ML-r2SCAN predicts that the (110) facet of orthorhombic GeS2Sc3 (space group Immm, No. 71) has an adsorption energy of OOH by r2SCAN of 2.2 eV.